ZnLa$_2$O$_4$ in C2/m; ML-DFT-r2SCAN; static dielectric constant κ 18